Machine-learning estimates, not calculations

[ML-r²SCAN+rVV10] platinum dioxide (010) [Pnnm] deposited on potassium peroxide (111) [Cmce]: work of separation = 1 J/m²
[ML-r²SCAN+rVV10] neodymium oxybromide (001) [P4/nmm] deposited on Mg2NF(100) [I41/amd]: work of separation = 0.3 J/m²
[ML-r²SCAN+rVV10] NaTmS2(10-14) [R-3m] deposited on zinc selenide (110) [F-43m]: work of separation = 0.5 J/m²
[ML-r²SCAN+rVV10] ruthenium dioxide (100) [P42/mnm] deposited on Ni3Ge(100) [Pm-3m]: work of separation = 2.9 J/m²
[ML-r²SCAN+rVV10] tungsten(100) [Pm-3n] deposited on bismuth silicon oxide (100) [I23] (remark: this method failed a lab check: work of separation): work of separation = 2.8 J/m²
[ML-r²SCAN+rVV10] OsAl2(110) [I4/mmm] deposited on cadmium uranate (010) [Cmmm]: work of separation = 1.4 J/m²
[ML-r²SCAN+rVV10] potassium tantalate (110) [Pm-3m] deposited on lead sesquioxide (100) [P21/c]: work of separation = 0.8 J/m²
[ML-r²SCAN+rVV10] Fm-3m Ni(100) on Pnma Pt2Ge3(201): work of separation = 3.7 J/m²